Estimates from a network trained on simulations for possibly hypothetical materials.

formula; symmetry; system; functional; remark; result
amorphous 38.1Ta2O5·31.4Al2O3·15.3SrO·15.3SiO2; -; -; ML-r2SCAN; a learned potential made the glass; formation energy -3.06 eV/atom
LaZr3Si2; C2/m; (20-1) surface; ML-r2SCAN; -; surface energy 1.35 J/m²
Rb4InPCl12; P4/mmm; -; ML-r²SCAN+rVV10; -; energy of formation -1.63 eV per atom
Ag2HgGeSeS3; Cm; V_Se^{0} defect, Se-rich limit; ML-HSE06; -; defect formation energy 1.60 eV
Mn5Ce6La4Se20; P2/c, no. 13; antisite Ce on the Se sublattice; ML-DD-RSH-CAM; further charges may be stable; transition level above valence band (0/-1) 1.70 eV
ordered LiSn0.5Ge0.5S2; Cm; -; ML-HSE06; -; electronic permittivity 5.97
ScCuSi4Rh2; Amm2; -; ML-r2SCAN; -; bulk modulus 159 GPa
Bi3O3S; R-3; neutral Bi vacancy, Bi-rich; ML-r2SCAN; -; defect formation energy -0.55 eV
CoNi2Ga2Ge; Cmcm; -; ML-r2SCAN; -; plasma frequency 4.30 eV
GaAs (110) covered by InP3; -; -; ML-r²SCAN with HSE06 band edges; this method failed a lab check; electron barrier 0.66 eV
CuAu(101) on BaO-ended BaZrO3(001) (cubic perovskite structure); -; -; ML-r²SCAN+rVV10 with HSE06 band edges; -; electron barrier 2.30 eV
Y2O2Se; P-3m1; (0001) face, from the bulk band edges; ML-HSE06; -; ionization potential 5.07 eV
TiGe4Cu; F-43m; -; ML-r2SCAN; -; energy of formation 0.03 eV per atom
Na2MgSiH34C28; P-1; -; ML-r²SCAN, quasi-harmonic to first order; -; mean linear thermal expansion at 300 K by r2SCAN 24.5 10⁻⁶/K
Na2Cr10Ga5Ag3O40; R-3; -; ML-r²SCAN+rVV10; -; predicted band gap 1.73 eV
a-Ge10Sb5S85; -; -; an ML model of a learned potential; -; density 2.36 g/cm³